Values estimated by a neural network for materials that may not exist (not simulated directly):

ML-r²SCAN with HSE06 band edges run on ZrRuSi deposited on H-terminated diamond(111) (remark: this method failed a lab check) finished: electron barrier = 4.69 eV